Rough figures, taken from calculations and perturbed at random

{"compound": "monoclinic HfO2", "system": "Si_Hf-Ta_Hf complex", "method": "approximate HSE06", "remark": "some electrons of Si_Hf–Ta_Hf(-2) may be the host's own; some electrons of Si_Hf(-2) may be the host's own", "defect-pair binding energy for Si_Hf(-2) + Ta_Hf(0) → Si_Hf–Ta_Hf(-2) [eV]": 0.31}
{"compound": "4H-SiC", "space_group": "P63mc", "system": "substitutional P on the Si site immediately neighbouring P occupying one Si site", "method": "approximate HSE06", "energy lowering upon pairing, P_Si(+1) + P_Si(+1) + e⁻ → P_Si–P_Si(+1) [eV]": -0.13}